Wherever a method is named below, the value is a machine-learned estimate of what it would give, not a calculation or measurement. Some random noise has been added.

The entry for As at the C position next to Cl at the C position in zinc blende SiC records the ML-predicted HSE06 binding energy (positive = bound) for neutral pair from neutral constituents as 0.4 eV.
For Bi on N's site next to interstitial Zn in BN (F-43m), the association energy (neutral pair from neutral constituents, > 0 is attractive) at the ML-predicted HSE06 level of theory is -0.64 eV.
The E_b for neutral defects (positive means attraction) for titanium at a substitutional site paired with barium at a substitutional site (TiSi–BaSi) in diamond cubic Si, according to ML-predicted HSE06, is about 2.55 eV.
Method: ML-predicted HSE06; property: binding energy (> 0 is attractive) for neutral defects; structure: Ba_Ga-Re_Ga in GaN; value: 1.65 eV.
If you need the binding energy (positive if they attract) (between neutral defects) for Se on Ge's site next to Y on Ge's site in zinc-blende SiGe (F-43m, an ordered alloy), ML-predicted HSE06 gives about 1.56 eV.
The ML-predicted HSE06 number for the binding energy Eb (energy cost of separating the pair) for neutral defects of the Al–Zr complex (Al_i–Zr_Si) in elemental silicon (Si) is 1.6 eV.
